amorphous SiO2/HfO2 gate stack with 3.6×10¹⁴ cations/cm² in its TeO_x dipole layer by ML-r2SCAN meta-GGA (remark: a learned potential made the glass; this method failed a lab check; the HfO2 is largely crystalline) => threshold shift -0.913 V
amorphous SiO2/HfO2 with an oxide layer of 75% Gd and 25% Zr by ML-r2SCAN meta-GGA (remark: a learned potential made the glass; this method failed a lab check; the HfO2 is largely crystalline) => threshold shift -0.352 V
amorphous SiO2/HfO2 with an oxide layer of 50% Ba and 50% W by ML-r2SCAN meta-GGA (remark: a learned potential made the glass; this method failed a lab check; the HfO2 is largely crystalline) => threshold shift -0.815 V
amorphous SiO2/HfO2 with a mixed-oxide dipole layer (75% Nb, 25% La) by ML-r2SCAN meta-GGA (remark: a learned potential made the glass; this method failed a lab check; the HfO2 is largely crystalline) => threshold shift -0.280 V
amorphous SiO2/HfO2 with an oxide layer of 75% Nb and 25% W by ML-r2SCAN meta-GGA (remark: a learned potential made the glass; this method failed a lab check; the HfO2 is largely crystalline) => threshold shift -0.226 V
amorphous SiO2/HfO2 with a mixed-oxide dipole layer (50% Ba, 50% Ca) by ML-r2SCAN meta-GGA (remark: a learned potential made the glass; this method failed a lab check; the HfO2 is largely crystalline) => threshold shift -1.181 V
amorphous SiO2/HfO2 with a mixed-oxide dipole layer (50% Ba, 50% In) by ML-r2SCAN meta-GGA (remark: a learned potential made the glass; this method failed a lab check; the HfO2 is largely crystalline) => threshold shift -0.909 V
amorphous SiO2/HfO2 with an oxide layer of 75% Tl and 25% Pr by ML-r2SCAN meta-GGA (remark: a learned potential made the glass; this method failed a lab check; the HfO2 is largely crystalline) => threshold shift -1.046 V
amorphous SiO2/HfO2 with a mixed-oxide dipole layer (50% Ba, 50% Pa) by ML-r2SCAN meta-GGA (remark: a learned potential made the glass; this method failed a lab check; the HfO2 is largely crystalline) => threshold shift -0.688 V
amorphous SiO2/HfO2 with a mixed-oxide dipole layer (75% Te, 25% Ti) by ML-r2SCAN meta-GGA (remark: a learned potential made the glass; this method failed a lab check; the HfO2 is largely crystalline) => threshold shift -0.784 V
amorphous SiO2/HfO2 with a mixed-oxide dipole layer (75% Bi, 25% W) by ML-r2SCAN meta-GGA (remark: a learned potential made the glass; this method failed a lab check; the HfO2 is largely crystalline) => threshold shift -0.591 V
amorphous SiO2/HfO2 with a mixed-oxide dipole layer (75% Sc, 25% Cs) by ML-r2SCAN meta-GGA (remark: a learned potential made the glass; this method failed a lab check; the HfO2 is largely crystalline) => threshold shift -0.625 V